At the ML-r2SCAN meta-GGA level, Rb2PaNbO6 (P4mm) shows an average electron effective mass of 7 m₀. According to ML-r2SCAN meta-GGA, SrLa₄C₄ (I4/m) has a free-carrier plasma frequency of 2.0 eV. At the ML-r2SCAN meta-GGA level, melt-quenched amorphous Si–Al–Y–O–N (27.5 at.% Si, 10.7 at.% Al, 2.9 at.% Y, 26.6 at.% O and 32.5 at.% N) (remark: a learned potential made the glass) shows a static relative permittivity of 9. According to ML-r2SCAN+rVV10, a CsNdZnTe₃(010) slab (Cmcm) (remark: 4f levels left out) has an IP of 3.1 eV. According to ML-r2SCAN+rVV10, a film of Al (110) on SrBi₂Ta₂O₉ (100) (remark: this method failed a lab check) has an ideal work of separation (W_sep) of 2.4 J/m2. According to ML-RPBE, an ErFe₂CuC(112) slab (Cmcm) has an adsorption energy of atomic nitrogen at the GGA-RPBE level of -1.1 eV. According to ML-r2SCAN meta-GGA, crystalline W3MoC4 on amorphous HfSiO4 with 2 O/nm² between them (remark: a learned potential made the glass; this method failed a lab check) has a Φm,eff of 5.1 eV. According to ML-DD-r2SCANH with spin-orbit coupling, MgBe₂Zn₆Te₉ (Cc) has a predicted band gap of 2.8 eV. At the ML-r2SCAN meta-GGA level, CrB₂/GaSb (110) shows an interface energy per unit area of 1.5 J/m2. At the ML-r2SCAN with hybrid band edges level, Ti₀.₇Hf₀.₃O₂ in contact with 1L-WS₂ (remark: a learned potential made the glass; this method failed a lab check) shows an electron barrier height of 0.4 eV. At the ML-r2SCAN meta-GGA level, the SiO₂/crystalline NbScN₂ interface (remark: a learned potential made the glass; this method failed a lab check) shows a Φm,eff of 3.4 eV. At the ML-r2SCAN+rVV10 with HSE06 band edges level, P21/m Ta2Se3(10-1) on Fm-3m CdO(100) (remark: this method failed a lab check) shows an n-type Schottky barrier of -0.7 eV. At the ML-r2SCAN+rVV10 level, ordered Mg₀.₆₂₅Zn₀.₃₇₅Se₂ (R3̄) shows a predicted band gap of 1.6 eV. At the ML-r2SCAN meta-GGA level, Fe₅Ga₃C (Cmmm) shows a predicted band gap of 0.0 eV. At the ML-r2SCAN meta-GGA level, the (10-10) surface of La3V12In9Ga10Ag24 (P3m1) shows an E_vac − EF of 4.1 eV. At the ML-r2SCAN meta-GGA level, Na₃YTa₄O₁₂ (Im3̄) shows a room-temperature resistivity of 24 micro-ohm cm. According to ML-r2SCAN+D3, amorphous As34Ga66 (remark: a learned potential made the glass) has a per-atom formation energy of -0.4 eV atom⁻¹. At the ML-r2SCAN meta-GGA level, the HfSiO₄/Hf interface, with 2 interfacial O atoms per nm² (remark: a learned potential made the glass) shows a work of adhesion Wad for rigid separation of 2.7 J/m2. According to ML-r2SCAN+rVV10, BaBi₂NiO₅ (P4/mbm) has a predicted band gap of 0.5 eV. At the ML-r2SCAN meta-GGA level, Ti₇ZnAg₂₄ (Pm3̄m) (remark: without LO-TO splitting) shows an ω_max(Γ) of 219 cm⁻¹. According to ML-r2SCANh, Na₂NpSe₃ (C2/m) (remark: without LO-TO splitting) has an ω_max(Γ) of 213 cm⁻¹. At the ML-r2SCAN, quasi-harmonic to first order level, Ce2Ti4Au6O21 (Cm) shows a r²SCAN orientation-averaged coefficient of linear thermal expansion at 300 K of 6 ppm/°C. At the ML-RPBE level, a Cu₂Zr₇O₁₆(101̄1) slab (R3̄) shows an adsorption energy of atomic nitrogen at the GGA-RPBE level of 2.0 eV. According to ML-r2SCAN+rVV10, C₁₄H₁₀Ge₂MnO₄S₄ (P1̄) has a hole effective mass of 20 m₀. At the ML-r2SCAN meta-GGA level, an amorphous SiO₂/HfO₂ gate stack with UO_x dipole layer (remark: a learned potential made the glass; this method failed a lab check; the HfO2 is largely crystalline) shows a threshold voltage shift ΔVth of -0.26 V. According to ML-r2SCAN+rVV10 with HSE06 band edges, a film of CuAl₂ (110) on hexagonal CdS (101̄0), coincidence cell 2 (remark: this method failed a lab check) has an n-type Schottky barrier of 0.2 eV. According to ML-r2SCAN meta-GGA, GeOSe (Cc) has an εs of 7. At the ML-DFT (PBEsol) level, an Er₂Rh₆B(111) slab (Fm3̄m) shows an E_vac − EF of 4.5 eV. At the ML-r2SCAN+rVV10 with HSE06 band edges level, Zr (0001)/Nb₂O₅ (100) shows an n-type Schottky barrier of 0.4 eV. According to ML-RPBE, a BaEuO₂(011̄2) slab (R3̄m) has an adsorption energy of atomic chlorine at the GGA-RPBE level of -2.4 eV. At the ML-HSE06 hybrid DFT level, InGaBP₃ (Imma) shows a predicted band gap of 1.0 eV. According to ML-r2SCANh, ZrWTeO₈ (P2) has an εs of 17.